Estimates, from a fitted model

For each compound: ML-estimated c lattice parameter [ångströms]; ML-estimated Debye temperature [K]; ML-estimated shear modulus μ [gigapascals]
Gd0.96Nd0.04Si2 (space group R-3m) 12.02 342 46.5
tetragonal Sm10Te19 (space group P4_2/n) 8.53 207 28.8
hexagonal SmErAu (space group P-6m2) 5.64 173 25.5
tetragonal Fe0.49Pd0.51 (space group P4/mmm) 3.590 345 69
tetragonal CeNi2PGe (space group I4/mmm) 9.75 340 61
MgZn6P4 (space group P-6m2) 7.88 335 35.4
tetragonal TiCuSiSb (space group P4/nmm) 9.36 394 68
hexagonal ZnInDy (space group P-62m) 4.669 270 46.5
tetragonal ZnBrF (space group P4/nmm) 6.95 233 17.5
trigonal Li2MnH6 (space group P-3m1) 5.99 551 27.1
hexagonal KBeP (space group P6_3/mmc) 8.75 457 33.4
tetragonal BaNdInS4 (space group I4/mmm) 14.20 250 25.8
tetragonal CsLi3GeO4 (space group I4_1/a) 8.01 380 27.8
hexagonal Fe1.96Co0.04B2PH3F18 (space group P6_3/mmc) 9.63 304 12.8
tetragonal Ni2MnIn0.1Fe0.9 (space group I4/mmm) 6.47 393 69
hexagonal Ce2Fe12P7 (space group P-6) 3.860 451 90
Sr3Sc2S6 (space group I4/mmm) 23.72 318 33.1
NbTe2Pb (space group P-6m2) 9.47 146 20.2
hexagonal F0.76H1.24 (space group P6_3/mmc) 7.72 237 4.82
hexagonal Li2Sr2Ge2O7 (space group P6_122) 8.65 424 39.0
Zr2Al0.11Sn0.89C (space group P63/mmc) 16.81 424 83
tetragonal Ca7Co4Sn13 (space group P4/m) 5.52 247 31.5
Mn2AlTaO6 (space group R3c) 13.50 517 85
IrHo4Ge4 (space group P41212) 5.88 293 57
GdZnPSe (space group R-3m) 23.55 278 38.2
Zr2CN (space group P63/mmc) 11.79 681 171
Pb2GaRuO6 (space group P-3m1) 8.54 307 49.9
tetragonal Al7Ir5 (space group I4mm) 11.93 378 95
Sr4SiO6 (space group R-3c) 13.65 405 48.8
hexagonal Sr6Er2Si4O17 (space group P6_3/mmc) 11.35 460 56
tetragonal Ho5As3 (space group I4/mcm) 8.78 253 43.9
BaCo2Pt9 (space group P6/mmm) 6.10 245 70